Machine-learning estimates:

Compound, Functional, Remark, Estimated Tauc gap [eV]
"non-crystalline HfYOxNy (Hf:Y = 91:9, O:N = 50:50)", ML-r²SCAN with HSE06's shift, a learned potential made the glass; this method failed a lab check, 3.2
non-crystalline Ge0.76Zr0.12Bi0.06Hf0.06O1.97, ML-r²SCAN with HSE06's shift, a learned potential made the glass; this method failed a lab check, 4.9
"non-crystalline ZrMgBOxNy (Zr:Mg:B = 44:36:20, O:N = 62:38)", ML-r²SCAN with HSE06's shift, a learned potential made the glass; this method failed a lab check, 3.6
amorphous Te54Ba39Ti7 oxide, ML-r²SCAN with HSE06's shift, a learned potential made the glass; this method failed a lab check, 3.8
non-crystalline In32P6Te62, ML-r²SCAN with HSE06's shift, a learned potential made the glass; this method failed a lab check, 0.8
non-crystalline Ca39Se33Te28, ML-r²SCAN with HSE06's shift, a learned potential made the glass; this method failed a lab check, 1.9
non-crystalline Hf0.84Y0.1Al0.06O1.92, ML-r²SCAN with HSE06's shift, a learned potential made the glass; this method failed a lab check, 5.5
non-crystalline Zn0.47Si0.38Al0.15O1.455, ML-r²SCAN with HSE06's shift, a learned potential made the glass; this method failed a lab check, 4.1
amorphous Hf66Ta15Mo10Zr9 oxide, ML-r²SCAN with HSE06's shift, a learned potential made the glass; this method failed a lab check, 4.2
amorphous Al30Hf27Zr23Ba20 oxide, ML-r²SCAN with HSE06's shift, a learned potential made the glass; this method failed a lab check, 5.5
amorphous Ti53Te47 oxide, ML-r²SCAN with HSE06's shift, a learned potential made the glass; this method failed a lab check, 3.6
non-crystalline Se0.9Ga0.1, ML-r²SCAN with HSE06's shift, a learned potential made the glass; this method failed a lab check, 1.4
non-crystalline Ba36Sb37Te27, ML-r²SCAN with HSE06's shift, a learned potential made the glass; this method failed a lab check, 1.3
amorphous Te57Ba25Pb18 oxide, ML-r²SCAN with HSE06's shift, a learned potential made the glass; this method failed a lab check, 3.6
non-crystalline Zr0.62Te0.38O2, ML-r²SCAN with HSE06's shift, a learned potential made the glass; this method failed a lab check, 4.0
amorphous Sn45Si40W15 oxide, ML-r²SCAN with HSE06's shift, a learned potential made the glass; this method failed a lab check, 4.0
amorphous B75Sr25 oxide, ML-r²SCAN with HSE06's shift, a learned potential made the glass; this method failed a lab check, 6.8
amorphous In24Se4S47Te25, ML-r²SCAN with HSE06's shift, a learned potential made the glass; this method failed a lab check, 1.0
non-crystalline Ge10Se35Zn55, ML-r²SCAN with HSE06's shift, a learned potential made the glass; this method failed a lab check, 1.4
amorphous Sb9Se85Ge6, ML-r²SCAN with HSE06's shift, a learned potential made the glass; this method failed a lab check, 1.4
non-crystalline Ge36Se29Sn8Te27, ML-r²SCAN with HSE06's shift, a learned potential made the glass; this method failed a lab check, 0.6
"non-crystalline SiCaYOxNy (Si:Ca:Y = 58:29:13, O:N = 67:33)", ML-r²SCAN with HSE06's shift, a learned potential made the glass; this method failed a lab check, 5.0
non-crystalline Ta0.51Pb0.49O1.765, ML-r²SCAN with HSE06's shift, a learned potential made the glass; this method failed a lab check, 3.9
non-crystalline In10Se19Te71, ML-r²SCAN with HSE06's shift, a learned potential made the glass; this method failed a lab check, 0.6
amorphous Cu68W32 oxynitride with 35% N, ML-r²SCAN with HSE06's shift, a learned potential made the glass; this method failed a lab check, 2.9
non-crystalline Al0.69La0.22Hf0.09O1.545, ML-r²SCAN with HSE06's shift, a learned potential made the glass; this method failed a lab check, 6.1
amorphous Ge52Si12Se32S4, ML-r²SCAN with HSE06's shift, a learned potential made the glass; this method failed a lab check, 0.7
non-crystalline Ga17In9Se48Te26, ML-r²SCAN with HSE06's shift, a learned potential made the glass; this method failed a lab check, 1.0
non-crystalline As14Sb4Se82, ML-r²SCAN with HSE06's shift, a learned potential made the glass; this method failed a lab check, 1.4
amorphous Si70P19Te11 oxide, ML-r²SCAN with HSE06's shift, a learned potential made the glass; this method failed a lab check, 4.8
non-crystalline As25Sb23Se52, ML-r²SCAN with HSE06's shift, a learned potential made the glass; this method failed a lab check, 1.3
amorphous Hf41Zr33N26 oxide, ML-r²SCAN with HSE06's shift, a learned potential made the glass; this method failed a lab check, 4.2